Surrogate-model predictions

According to ML-r2SCAN+rVV10, Pm-3m Ni3Si(100) on P4/mmm CoPt(001) has a work of separation W_sep of 4.5 J/m^2.
At the ML-r2SCAN+rVV10 level, Pt(001) on MoSi-ended Mo3Si(001) (A15 structure) (remark: this method has passed no lab check, and failed one on pairs that react) shows a work of separation W_sep of 4.9 J/m^2.
At the ML-r2SCAN+rVV10 level, monoclinic Ni₃Sn₄(001) deposited on hexagonal Ru(10-11) shows a work of separation W_sep of 3.5 J/m^2.
At the ML-r2SCAN+rVV10 level, hexagonal YCu₅(10-10) deposited on hexagonal Hf(10-10) shows a work of separation W_sep of 3.8 J/m^2.
At the ML-r2SCAN+rVV10 level, P6222 NbGe2(0001) on I4/mmm In(110) shows a work of separation W_sep of 1.7 J/m^2.
According to ML-r2SCAN+rVV10, tetragonal NbTe₄(100) deposited on cubic Mo₃Ge(110) has a work of separation W_sep of 2.6 J/m^2.
According to ML-r2SCAN+rVV10, cubic InP(100) deposited on rhombohedral RbHoO₂(0001) has a work of separation W_sep of 0.4 J/m^2.
At the ML-r2SCAN+rVV10 level, Fm-3m SrCl2(111) on F-43m GaSb(111)A shows a work of separation W_sep of 0.2 J/m^2.
According to ML-r2SCAN+rVV10, α-Pt₂Si(101) deposited on orthorhombic Pt₂Ge₃(001) has a work of separation W_sep of 2.2 J/m^2.
According to ML-r2SCAN+rVV10, TiAl(101) on TiB(210) (FeB structure) (remark: this method has passed no lab check, and failed one on pairs that react) has a work of separation W_sep of 4 J/m^2.
At the ML-r2SCAN+rVV10 level, pyrite-type PdAs₂(110) deposited on tetragonal CuGaTe₂(110) (remark: this method failed a lab check: work of separation) shows a work of separation W_sep of 1.1 J/m^2.
At the ML-r2SCAN+rVV10 level, I4/mmm La2BiO2(101) on Cmcm CrB(010) shows a work of separation W_sep of 2 J/m^2.
According to ML-r2SCAN+rVV10, cubic FeNi₃(111) deposited on rhombohedral Bi₂Se₃(0001) (remark: this method failed a lab check: work of separation) has a work of separation W_sep of 1.2 J/m^2.
At the ML-r2SCAN+rVV10 level, tetragonal MoSi₂(101) deposited on trigonal TiTe₂(0001) shows a work of separation W_sep of 0.8 J/m^2.
At the ML-r2SCAN+rVV10 level, Ce(001) on top of ZnGa₂O₄(001) (spinel type) (remark: this method failed a lab check: a work of adhesion's change between two substrates) shows a work of separation W_sep of 2.2 J/m^2.
According to ML-r2SCAN+rVV10, cubic MgAg(111) deposited on C15 LuIr₂(111) has a work of separation W_sep of 2.9 J/m^2.
According to ML-r2SCAN+rVV10, NaCl-type ThGe(100) deposited on pyrite-type RuTe₂(100) (remark: this method failed a lab check: work of separation) has a work of separation W_sep of 1.2 J/m^2.
At the ML-r2SCAN+rVV10 level, trigonal HfS₂(0001) deposited on cubic ZnSe₂(100) shows a work of separation W_sep of 0.3 J/m^2.
According to ML-r2SCAN+rVV10, fcc Ni(110) deposited on δ-NbN(100) has a work of separation W_sep of 2.6 J/m^2.
According to ML-r2SCAN+rVV10, Ce(001) on top of LaAlO₃(10−10) (rhombohedral perovskite type) (remark: this method failed a lab check: a work of adhesion's change between two substrates) has a work of separation W_sep of 1.5 J/m^2.
According to ML-r2SCAN+rVV10, hexagonal Ta₃AlC₂(0001) deposited on CsCl-type TmTl(100) has a work of separation W_sep of 3.4 J/m^2.
At the ML-r2SCAN+rVV10 level, Cr(110) on top of RuO₂(110) (rutile type) (remark: this method has passed no lab check, and failed one on pairs that react) shows a work of separation W_sep of 4.2 J/m^2.
At the ML-r2SCAN+rVV10 level, α-Ti₃SiC₂(10-12) deposited on hexagonal GaS(0001) (remark: this method failed a lab check: work of separation) shows a work of separation W_sep of 0.6 J/m^2.
At the ML-r2SCAN+rVV10 level, cubic TiN(100) deposited on cubic CsH(100) (remark: this method failed a lab check: work of separation) shows a work of separation W_sep of 0.5 J/m^2.
According to ML-r2SCAN+rVV10, La(001) on top of LaGaO₃(120) (orthorhombic perovskite type) (remark: this method failed a lab check: a work of adhesion's change between two substrates) has a work of separation W_sep of 2.3 J/m^2.
At the ML-r2SCAN+rVV10 level, Im-3m K(111) on I4/mmm Bi2O2Se(101) (remark: this method failed a lab check: work of separation) shows a work of separation W_sep of 0.8 J/m^2.
At the ML-r2SCAN+rVV10 level, hexagonal WC(11-20) deposited on orthorhombic ZrGe₂(001) shows a work of separation W_sep of 3.2 J/m^2.
At the ML-r2SCAN+rVV10 level, PuBr3-type DyCl₃(010) deposited on rhombohedral BiI₃(01-12) shows a work of separation W_sep of 0.2 J/m^2.
According to ML-r2SCAN+rVV10, hexagonal NbN(10-10) deposited on rhombohedral CuAlO₂(11-20) (remark: this method failed a lab check: work of separation) has a work of separation W_sep of 1.1 J/m^2.
According to ML-r2SCAN+rVV10, tetragonal MgH₂(110) deposited on tetragonal PbF₄(001) has a work of separation W_sep of 3.7 J/m^2.
At the ML-r2SCAN+rVV10 level, orthorhombic Ni₂Ge(100) deposited on body-centered tetragonal In(001) shows a work of separation W_sep of 2 J/m^2.
At the ML-r2SCAN+rVV10 level, rock-salt InTe(100) deposited on cubic GaSb(100) (remark: this method failed a lab check: work of separation) shows a work of separation W_sep of 0.7 J/m^2.